Output of a DFT surrogate for real and hypothetical materials.

## Y2BSbO7 (Imma), at 300 K
ML-r2SCAN+U results
lattice thermal conductivity without isotope scattering: 4 W m-1 K-1

## monoclinic TiBe$_{2}$O$_{4}$ (C2)
ML-r²SCAN results
isotope-pure κ$_{ph}$ at T = 300 K, averaged over directions (BTE, r2SCAN): 20 W m-1 K-1

## orthorhombic Zn$_{2}$CdTe$_{3}$ (Cmc2$_{1}$), temperature: 300
ML-r²SCAN results
isotope-pure κ$_{ph}$ at T = 300 K, averaged over directions (BTE, r2SCAN): 6 W m-1 K-1

## TeS2O9 (P-1)
ML-r2SCAN+rVV10 results
isotope-pure κ$_{ph}$ at T = 300 K, averaged over directions (BTE, r2SCAN): 1.5 W m-1 K-1

## monoclinic Na$_{3}$GeVSi$_{3}$O$_{12}$ (Cc)
ML-r²SCAN results
isotope-pure κ$_{ph}$ at T = 300 K, averaged over directions (BTE, r2SCAN): 1.5 W m-1 K-1

## CuPdP2O7 (C2/c)
ML-r²SCAN results
isotope-pure κ$_{ph}$ at T = 300 K, averaged over directions (BTE, r2SCAN): 5 W m-1 K-1

## orthorhombic AuCdCsSe$_{2}$ (Cmme), T/K = 300
ML-r2SCAN+rVV10 results
lattice thermal conductivity without isotope scattering: 0.6 W m-1 K-1

## orthorhombic HoAlGdSbO$_{7}$ (Imma), T/K = 300
ML-r²SCAN results
lattice thermal conductivity without isotope scattering: 3.0 W m-1 K-1

## orthorhombic VAgB$_{2}$O$_{6}$ (C222$_{1}$), T/K = 300
ML-r²SCAN results
lattice thermal conductivity without isotope scattering: 1.5 W m-1 K-1

## monoclinic TiAlCN (P2$_{1}$), temperature: 300
ML-r²SCAN results
isotope-pure κ$_{ph}$ at T = 300 K, averaged over directions (BTE, r2SCAN): 63 W m-1 K-1

## monoclinic Hg$_{20}$Tl$_{4}$K$_{9}$Te$_{20}$H$_{27}$ (Cm), T/K = 300
ML-r2SCAN+rVV10 results
lattice thermal conductivity without isotope scattering: 0.31 W m-1 K-1

## Gd2Ta3P3O18 (P21/m)
ML-r²SCAN results
isotope-pure κ$_{ph}$ at T = 300 K, averaged over directions (BTE, r2SCAN): 3.0 W m-1 K-1

## tetragonal Nb$_{4}$Sr$_{2}$Li$_{2}$O$_{13}$ (I4/mmm), T/K = 300
ML-r²SCAN results
lattice thermal conductivity without isotope scattering: 4 W m-1 K-1

## monoclinic NaSbBr$_{4}$ (C2/m)
ML-r2SCAN+rVV10 results
isotope-pure κ$_{ph}$ at T = 300 K, averaged over directions (BTE, r2SCAN): 0.8 W m-1 K-1

## monoclinic W$_{7}$Al$_{8}$NiO$_{32}$ (C2), T/K = 300
ML-r2SCAN+U results
lattice thermal conductivity without isotope scattering: 11 W m-1 K-1

## monoclinic PdGeSe$_{3}$ (C2/m), T/K = 300
ML-r2SCAN+rVV10 results
lattice thermal conductivity without isotope scattering: 8 W m-1 K-1

## tetragonal V$_{2}$BiLaO$_{8}$ (I-4), T/K = 300
ML-r²SCAN results
lattice thermal conductivity without isotope scattering: 1.7 W m-1 K-1

## Cs3K5H8 (R-3c), at 300 K
ML-r²SCAN results
lattice thermal conductivity without isotope scattering: 1.3 W m-1 K-1

## rhombohedral Cu$_{2}$CeSrO$_{4}$ (R3c), T/K = 300
ML-r2SCAN+U results
lattice thermal conductivity without isotope scattering: 6 W m-1 K-1

## monoclinic aluminum tantalate (P2$_{1}$/c), T/K = 300
ML-r²SCAN results
lattice thermal conductivity without isotope scattering: 9 W m-1 K-1

## CsGaBr4 (Pnma), at 300 K
ML-r2SCAN+rVV10 results
lattice thermal conductivity without isotope scattering: 0.24 W m-1 K-1

## orthorhombic ordered BaTe$_{0.25}$Se$_{0.75}$ (Pmmm), T/K = 300
ML-r2SCAN+rVV10 results
lattice thermal conductivity without isotope scattering: 5 W m-1 K-1

## Ca4YMg5As5P2 (Fmm2), at 300 K
ML-r²SCAN results
lattice thermal conductivity without isotope scattering: 3.0 W m-1 K-1

## Ga2GeO5 (I41/amd)
ML-r²SCAN results
isotope-pure κ$_{ph}$ at T = 300 K, averaged over directions (BTE, r2SCAN): 4 W m-1 K-1

## rhombohedral TaAmBa$_{2}$O$_{6}$ (R-3)
ML-r²SCAN results
isotope-pure κ$_{ph}$ at T = 300 K, averaged over directions (BTE, r2SCAN): 1.6 W m-1 K-1

## AgTeO4 (C2/c), at 300 K
ML-r²SCAN results
lattice thermal conductivity without isotope scattering: 10 W m-1 K-1

## rhombohedral Ga$_{6}$Zn$_{2}$TlLiO$_{12}$ (R-3c), T/K = 300
ML-r²SCAN results
lattice thermal conductivity without isotope scattering: 3 W m-1 K-1

## orthorhombic BaZn$_{2}$O$_{3}$ (Cmc2$_{1}$), temperature: 300
ML-r2SCAN+rVV10 results
isotope-pure κ$_{ph}$ at T = 300 K, averaged over directions (BTE, r2SCAN): 4 W m-1 K-1

## Bi2NiSnO6 (P21/c), at 300 K
ML-r2SCAN+U results
lattice thermal conductivity without isotope scattering: 2.4 W m-1 K-1

## triclinic CuAg$_{3}$F$_{6}$ (P-1), T/K = 300
ML-r2SCAN+U results
lattice thermal conductivity without isotope scattering: 0.9 W m-1 K-1

## cubic calcium telluride (Fm-3m), temperature: 300
ML-r2SCAN+rVV10 results
isotope-pure κ$_{ph}$ at T = 300 K, averaged over directions (BTE, r2SCAN): 13 W m-1 K-1

## monoclinic ZnLi$_{2}$GeTeS$_{3}$ (Cm), T/K = 300
ML-r²SCAN results
lattice thermal conductivity without isotope scattering: 7 W m-1 K-1